# A fitted model's guesses for possibly hypothetical materials (not calculations)

At the ML-HSE06 + spin-orbit coupling level, the interface of In$_{0.0625}$Ga$_{0.9375}$P$_{0.5625}$Sb$_{0.4375}$ with In$_{0.4375}$Ga$_{0.5625}$As$_{0.9375}$P$_{0.0625}$ on AlAs(110) (remark: this method failed a lab check) shows a conduction-band offset (second layer minus the first layer) of -0.45 eV.
According to ML-HSE06 + spin-orbit coupling, the interface of In$_{0.0625}$Al$_{0.8125}$Ga$_{0.125}$As with InAs on In$_{0.375}$Ga$_{0.625}$As(001) (remark: this method failed a lab check) has a conduction-band offset (second layer minus the first layer) of -0.89 eV.
According to ML-HSE06 + spin-orbit coupling, the interface of In$_{0.0625}$Ga$_{0.9375}$As$_{0.5}$P$_{0.5}$ with In$_{0.3125}$Al$_{0.125}$Ga$_{0.5625}$As$_{0.9375}$P$_{0.0625}$ on InP(001) (remark: this method failed a lab check) has a conduction-band offset (second layer minus the first layer) of -0.20 eV.
According to ML-HSE06 + spin-orbit coupling, In0.125Al0.625Ga0.25As0.4375P0.5625/Al0.5Ga0.5As0.875P0.125 on AlAs(001) (remark: this method failed a lab check) has a conduction-band offset (second layer minus the first layer) of 0.22 eV.